Mn1 S4 Zr1 in P2/m
functional: ML-HSE
estimated band gap: 0.75 eV

Ag1 Cl5 Mn1 Tl2 in Cmc2₁
functional: ML-HSE
estimated band gap: 3.68 eV

Y2Cr3O12 in C222
functional: ML-HSE
estimated band gap: 3.48 eV

Be2CuSiO6 in Fm-3m
functional: ML-HSE
estimated band gap: 0.10 eV

Ag2 As3 Fe2 Mn1 O12 in C2/c
functional: ML-HSE
estimated band gap: 1.78 eV

As2 Ba1 Ca1 Cd2 S1 in I4̄
functional: ML-GW (G0W0@r2SCAN)
estimated band gap: 1.81 eV

N1 Sr3 Tc1 in P1̄
functional: ML-HSE
estimated band gap: 0.00 eV

Cu1 O6 Os1 Rb1 Ru1 in R3̄
functional: ML-HSE
estimated band gap: 1.62 eV

Y3Ti8GaCu4O24 in P2
functional: ML-HSE
estimated band gap: 2.56 eV

Ag2 Rb2 S3 Te1 Zr1 in P1
functional: ML-HSE
estimated band gap: 2.65 eV

Ag3 O6 Si1 V1 in Pna2₁
functional: ML-HSE
estimated band gap: 2.67 eV

Cs7 Fe8 Mo1 O21 Sr3 in Pna2₁
functional: ML-HSE
estimated band gap: 2.40 eV

Na3SbSe3 in P213
functional: ML-HSE
estimated band gap: 2.79 eV

Ni1 O6 Sr5 in C2/m
functional: ML-HSE
estimated band gap: 4.22 eV

GdScSeO6 in P312
functional: ML-HSE
estimated band gap: 4.31 eV

As1 Cu1 Ge1 S1 in Pmn2₁
functional: ML-HSE
estimated band gap: 0.63 eV

F20 Ge1 Mg1 Ni8 in C2/m
functional: ML-HSE
estimated band gap: 4.69 eV

InGa2I3 in I4/mmm
functional: ML-DD-r2SCANH with spin-orbit coupling
estimated band gap: 1.56 eV

ordered GeTe₀.₈S₀.₂ in I4/mmm
functional: ML-HSE
estimated band gap: 0.20 eV

LiAuSi2S6 in P42/m
functional: ML-HSE
estimated band gap: 2.36 eV

Ba4SrPa2Cd2Se9O3 in C2
functional: ML-HSE
estimated band gap: 2.72 eV

Cd1 Mg3 S10 Te2 Zn8 in C2
functional: ML-HSE
estimated band gap: 2.92 eV

La2AlWN5 in P-1
functional: ML-GW (G0W0@r2SCAN)
estimated band gap: 3.04 eV

F6 Li1 Ni2 in P4₂nm
functional: ML-HSE
estimated band gap: 1.75 eV

Co1 Mn3 O8 Ti1 in Fd3̄m
functional: ML-HSE
estimated band gap: 1.49 eV

ordered Rb₀.₂₅Cs₀.₅Li₀.₂₅Ge₀.₇₅Si₀.₂₅ in Pmna
functional: ML-HSE
estimated band gap: 1.93 eV

Tl2NiGeO5 in P-1
functional: ML-HSE
estimated band gap: 1.28 eV

ordered Ba₁.₂Sr₁.₈ZnO₄ in P6₃mc
functional: ML-HSE
estimated band gap: 4.19 eV

Se4 V3 in P6₃/m
functional: ML-HSE
estimated band gap: 0.72 eV

O29 V12 in Fmm2
functional: ML-HSE
estimated band gap: 0.73 eV

Ga3 Li3 S7 Te5 Tl12 in Ibam
functional: ML-HSE
estimated band gap: 1.24 eV

BiSnF7 in P21/c
functional: ML-HSE
estimated band gap: 5.68 eV